Approximate values from a learned model for possibly hypothetical materials (not first-principles results):

| Compound | Theory | Remark | Result |
|---|---|---|---|
| In0.125Ga0.875P0.9375Sb0.0625/AlGaAs (Al fraction 0.6875) heterojunction (substrate: Si0.25Ge0.75(001)) | ML-HSE06+SOC | this method failed a lab check | valence band discontinuity ΔE_v (positive if higher in In0.125Ga0.875P0.9375Sb0.0625) 0.14 eV |
| MgS/GaAsSb (Sb fraction 0.8125) heterojunction (substrate: GaAs(001)) | ML-HSE06+SOC | this method failed a lab check | valence band discontinuity ΔE_v (positive if higher in MgS) -2.49 eV |